formula	space group	case	theory	remark	result
WIn₆O₁₂	R3̄	temperature: 300	ML-r2SCAN	-	isotopically pure average lattice thermal conductivity at 300 K (r2SCAN, BTE) 3.4 W/mK
V₂Si₂SO	Imm2	-	ML-r2SCAN+rVV10	-	K0 133 GPa
amorphous aluminum zinc oxide (Zn/(Al+Zn) = 0.19)	-	-	ML-r2SCAN+rVV10	a learned potential made the glass	energy of formation -2.96 eV/atom
RhFeO₃	R3m	-	ML-HSE06	-	predicted band gap Eg 2.46 eV
HgPbS3	Cmc21	-	ML-HSE06+D3	-	predicted band gap Eg 0.91 eV
pyrochlore V₂Dy₂O₇	-	-	ML-r2SCAN+U	without LO-TO splitting	highest Γ-point phonon frequency 753 cm⁻¹
LiNiPO₄ (lithium nickel phosphate)	Pna2₁	(320) slab, from the bulk band edges	ML-HSE06	-	valence band maximum below the vacuum level 7.91 eV
SiNi₂Bi₂	Aea2	-	ML-r2SCAN	-	K0 57 GPa
Ag₇Cu₂Hf₄Ca₇	P4/nmm	-	ML-r2SCAN	-	intraband plasma frequency 2.93 eV
TiNi₃ on top of F-terminated diamond(100)	-	-	ML-r2SCAN with HSE06 band edges	this method failed a lab check	n-type Schottky barrier 1.03 eV
film of Os(0001) on ZrO₂(001) (baddeleyite structure)	-	-	ML-r2SCAN+rVV10	this method failed a lab check	ideal work of separation 1.71 J/m^2
film of Ce(001) on NiSi(111) (MnP type)	-	-	ML-r2SCAN+rVV10	this method failed a lab check	ideal work of separation 3.35 J/m^2
SnAg₂BaSeS₃	P1	N at the Se position (N_Se)	ML-r2SCAN+rVV10 with HSE06 band edges	further charges may be stable	(-/0) CTL above the VBM 0.00 eV
Mg₁₂CuBS₁₄	P1	(101̄) slab	ML-r2SCAN	-	valence band maximum below the vacuum level 4.82 eV
TiAlNp₃S₇	P6₃	(112̄0) slab, from the bulk band edges	ML-r2SCAN	-	valence band maximum below the vacuum level 3.87 eV
HfCa₇Sr₇N₈	P4/nmm	-	ML-PBEsol + SOC	-	electrical resistivity at 300 K 19.3 μΩ·cm
AuTlPSe₂S	C2/m	(201) slab	an ML model of the study of adsorption in HSE06+D4 (starting from r2SCAN's structures)	-	energy of adsorption of OH from the D4-corrected HSE06 hybrid functional 1.05 eV
Zr₃NdF₁₅	P1̄	-	ML-r2SCAN	-	electron effective mass 9.6 m₀
C16H8Br2O4	C2/c	-	ML-HSE06	-	predicted band gap Eg 3.19 eV
Er₂BaS₄	Pnma	-	ML-r2SCAN	-	r2SCAN high-frequency relative permittivity 5.48
EuHBr (europium hydride bromide)	P4/nmm	-	ML-HSE06	-	predicted band gap Eg 2.56 eV
MoMnNaO₄Cl	C2	-	ML-HSE06	-	predicted band gap Eg 3.63 eV
ReZr₂La₄O₁₂	R3̄	-	ML-r2SCAN+U	-	modulus of rigidity 69 GPa
Ru₁₇Th₂H₃	R3̄m	-	ML-r2SCAN	-	K0 254 GPa
monolayer BiOBr on ZrTe2	-	-	ML-r2SCAN+rVV10 with HSE06 band edges	this method failed a lab check	n-type Schottky barrier 0.13 eV
Nb₁₇Te₃₁	P3m1	-	ML-r2SCAN+rVV10	-	K0 40.6 GPa
MgHg₂S₃	Cmc2₁	S antisite on the Mg site (S_Mg)	ML-DD-RSH-CAM	further charges may be stable	(0/+) CTL above the VBM 1.20 eV
BiGa3O6	P21/c	O migration by the vacancy mechanism, charge: -2, path: the easiest	ML-r2SCAN on a learned potential's paths	-	activation barrier for hopping 0.83 eV
V₂Zn₃TeO₁₀	Cmc2₁	-	ML-r2SCAN	-	electron effective mass 4.6 m₀
tetragonal BaHfN₂(001) with a cubic SrTe(100) overlayer	-	-	ML-r2SCAN+rVV10 with HSE06 band edges	-	hole barrier from SrTe into BaHfN₂ -0.38 eV
crystalline W₃ScN₄/Al₂O₃ gate stack	-	-	ML-r2SCAN	a learned potential made the glass	unrelaxed W_sep 1.48 J/m^2
PtBaRa	R3̄m	Pt–Ra exchange defect, charge: 0	ML-r2SCAN+rVV10	-	defect formation energy E_form of a closely spaced antisite pair 4.43 eV